# Estimates from a network trained on simulations for known or invented materials (not first-principles results)

According to an ML model of the study of adsorption in HSE06 (starting from r²SCAN's structures), a tetragonal ScVAs2(110) slab (P4/mmm, No. 123) has an adsorption energy of H by HSE06 of 0.3 eV.

At the ML-RPBE level, the (001) surface of Sc10Sb19 (P42/n) shows an adsorption energy of O by RPBE of -0.5 eV.

At the ML model of the study of adsorption in HSE06 (starting from r²SCAN's structures) level, a monoclinic Rb4AgAuP2(101) slab (C2/m, No. 12) shows an adsorption energy of F by HSE06 of -1.3 eV.

According to ML-r2SCAN, a cubic Mg3TiO4(110) slab (Pm-3m, No. 221) has an adsorption energy of C by r2SCAN of 2.9 eV.

According to ML-r2SCAN, the (13-1) surface of AgNiGa4 (C2/m) has an adsorption energy of N by r2SCAN of 0.6 eV.

According to an ML model of the study of adsorption in HSE06+D4 (starting from r²SCAN+rVV10's structures), a monoclinic Fe2Ni2Ir(10-1) slab (P21/m, No. 11) has an adsorption energy of O by HSE06+D4 of -0.2 eV.

At the ML-RPBE level, the (0001) surface of LiScGa2O5 (P-3c1) shows an adsorption energy of Cl by RPBE of 1.5 eV.

According to an ML model of the study of adsorption in HSE06+D4 (starting from r²SCAN's structures), a monoclinic TiTa5C4(102) slab (C2/m, No. 12) has an adsorption energy of N by HSE06+D4 of -3.6 eV.

According to ML-r2SCAN, an orthorhombic HfTi3N(100) slab (Pmn21, No. 31) has an adsorption energy of H by r2SCAN of -1.4 eV.

At the ML model of the study of adsorption in HSE06 (starting from r²SCAN's structures) level, the (10-1) surface of NbPd2Te3 (P21/m) shows an adsorption energy of CO by HSE06 of -0.4 eV.

According to an ML model of the study of adsorption in HSE06 (starting from r²SCAN's structures), the (111) surface of SrPt2AlSi (P4/nmm) has an adsorption energy of S by HSE06 of -1.9 eV.

At the ML model of the study of adsorption in HSE06+D4 (starting from r²SCAN's structures) level, a monoclinic aluminum arsenate(001) slab (P21/c, No. 14) shows an adsorption energy of OH by HSE06+D4 of 1.6 eV.

At the ML-RPBE level, a hexagonal La10Sn3Sb3(21-31) slab (P-62m, No. 189) shows an adsorption energy of N by RPBE of -2.5 eV.

According to an ML model of the study of adsorption in HSE06+D4 (starting from r²SCAN's structures), an orthorhombic CaPdZn(013) slab (Pnma, No. 62) has an adsorption energy of S by HSE06+D4 of -2.2 eV.

At the ML-BEEF-vdW, on RPBE's structures level, an orthorhombic NiPtZn2(001) slab (Pmmn, No. 59) shows an adsorption energy of O by BEEF-vdW of 0.7 eV.

At the ML-RPBE level, an orthorhombic SnPd2In5(103) slab (Immm, No. 71) shows an adsorption energy of N by RPBE of 1.3 eV.